monoclinic Ce<sub>2</sub>Be<sub>2</sub>Cd<sub>6</sub>Ir in C2/m, no. 12 | ML-r²SCAN | largest principal value of ω<sub>p</sub> 3.21 eV
Ta5VAg4 in P4/mmm | ML-r²SCAN | largest principal value of ω<sub>p</sub> 5.19 eV